Properties predicted by machine learning for possibly hypothetical materials (not simulated directly)

Calculations on an a-HfO₂/InSb stack with ML-r²SCAN with hybrid band edges (remark: a learned potential made the glass; this method failed a lab check) yield an Ec(HfO₂) - Ec(InSb) of 3.24 eV.
With ML-r²SCAN with hybrid band edges, we obtain for an a-B₀.₆Tl₀.₄O₁.₅/1L WSe₂ stack (remark: a learned potential made the glass; this method failed a lab check) an Ec(B₀.₆Tl₀.₄O₁.₅) - Ec(WSe₂) of 0.88 eV.